Properties predicted by machine learning for possibly hypothetical materials (not first-principles results).

hexagonal KMgO₉P₃ (space group P6̄c2), interstitial potassium (Kᵢ) diffusion, ion charge: 1, path: the easiest by ML-r2SCAN on a learned potential's paths -> activation energy for migration 1.31 eV
Sr3Y4Bi2O12 (space group C2), O migration by the interstitial mechanism, charge: -2, path: the easiest by ML-r2SCAN on a learned potential's paths -> activation energy for migration 1.15 eV
orthorhombic C₃Ca₃Te (space group Cmcm), migration of the carbon vacancy, path: the easiest by ML-r2SCAN on a learned potential's paths -> activation energy for migration 1.63 eV
ZnGeP2 (space group I-42d), Zn migration by the interstitial mechanism, charge: 2, path: the easiest by ML-r2SCAN on a learned potential's paths -> activation energy for migration 0.39 eV